Surrogate-model predictions

At the ML-r2SCAN+rVV10 level, rhombohedral BaGeF6(10-10) with a cubic HfRu(100) overlayer (remark: this method failed a lab check: work of separation) shows a work of separation (WoS) of 2.6 J m⁻².
At the ML-r2SCAN+rVV10 level, Pnma NiSi(011) on P-3m1 CaZn2As2(10-11) (remark: this method failed a lab check: work of separation) shows a work of separation (WoS) of 1.45 J m⁻².
According to ML-r2SCAN+rVV10, P4/mmm FePd(001) on Pnma Ir3Si4(100) has a work of separation (WoS) of 4.69 J m⁻².
At the ML-r2SCAN+rVV10 level, P63/mmc MoS2(0001) on P-3m1 MgAl2C2(0001) shows a work of separation (WoS) of 0.55 J m⁻².
At the ML-r2SCAN+rVV10 level, Co(0001)/OsB2(210) (ruthenium diboride type) (remark: this method has passed no lab check, and failed one on pairs that react) shows an interfacial cleavage energy of 3.68 J m⁻².
At the ML-r2SCAN+rVV10 level, P63/mmc Pm(0001) on P4/mmm TiAl(101) shows a work of separation (WoS) of 2.66 J m⁻².
According to ML-r2SCAN+rVV10, Fmmm Cs2P3(111) on I-42d CuInSe2(101) has a work of separation (WoS) of 0.5 J m⁻².
At the ML-r2SCAN+rVV10 level, monoclinic As2Te3(201) with a cubic TbHg(100) overlayer (remark: this method failed a lab check: work of separation) shows a work of separation (WoS) of 2.85 J m⁻².
At the ML-r2SCAN+rVV10 level, cubic LiBr(100) with a hexagonal NbAu2(11-20) overlayer (remark: this method failed a lab check: work of separation) shows a work of separation (WoS) of 0.65 J m⁻².
According to ML-r2SCAN+rVV10, rutile RuO2(101) with a rock-salt ErAs(100) overlayer has a work of separation (WoS) of 1.89 J m⁻².
According to ML-r2SCAN+rVV10, Im-3m Cr(111) on P21212 Pd7Se4(010) has a work of separation (WoS) of 3.9 J m⁻².
At the ML-r2SCAN+rVV10 level, P6422 TaSi2(0001) on R-3m CdCN2(11-20) (remark: this method failed a lab check: work of separation) shows a work of separation (WoS) of 1.5 J m⁻².
According to ML-r2SCAN+rVV10, β-W(100) with a tetragonal MoO2(001) overlayer has a work of separation (WoS) of 4.51 J m⁻².
At the ML-r2SCAN+rVV10 level, tetragonal Cu2ZnGeS4(001) with a bcc Mo(110) overlayer (remark: this method failed a lab check: work of separation) shows a work of separation (WoS) of 2.23 J m⁻².
At the ML-r2SCAN+rVV10 level, orthorhombic Sr2Ta2O7(010) with a rock-salt KH(100) overlayer shows a work of separation (WoS) of 0.6 J m⁻².
At the ML-r2SCAN+rVV10 level, orthorhombic PtGeSe(100) with a tetragonal FePd(001) overlayer (remark: this method failed a lab check: work of separation) shows a work of separation (WoS) of 2.99 J m⁻².
According to ML-r2SCAN+rVV10, orthorhombic W2C(010) with a rhombohedral Ni3C(01-12) overlayer has a work of separation (WoS) of 5.44 J m⁻².
At the ML-r2SCAN+rVV10 level, orthorhombic ZrPtGe(100) with a tetragonal NbPd3(101) overlayer shows a work of separation (WoS) of 4.15 J m⁻².
At the ML-r2SCAN+rVV10 level, cubic Li2AgSb(100) with a hexagonal ScB2(10-11) overlayer (remark: this method failed a lab check: work of separation) shows a work of separation (WoS) of 2 J m⁻².
At the ML-r2SCAN+rVV10 level, Pnma Ni2Ge(001) on R-3m Ti5Al2C3(0001) shows a work of separation (WoS) of 4.78 J m⁻².
According to ML-r2SCAN+rVV10, I4/mcm W2B(001) on R-3m NaInS2(10-14) (remark: this method failed a lab check: work of separation) has a work of separation (WoS) of 2.34 J m⁻².
According to ML-r2SCAN+rVV10, cubic ZrOS(100) with a tetragonal Ba3TiS5(001) overlayer has a work of separation (WoS) of 1.56 J m⁻².
At the ML-r2SCAN+rVV10 level, P-3m1 Sc2C(0001) on Cmcm SnSe(010) (remark: this method failed a lab check: work of separation) shows a work of separation (WoS) of 1.92 J m⁻².
According to ML-r2SCAN+rVV10, cubic K2O(111) with a rhombohedral NiCl2(0001) overlayer has a work of separation (WoS) of 0.33 J m⁻².